Properties predicted by machine learning for real and hypothetical materials.

1. orthorhombic Fr5Cs5Nb2O8F4 [Amm2, no. 38]: ML-r2SCAN+rVV10 splitting of the top two valence bands 0.01 eV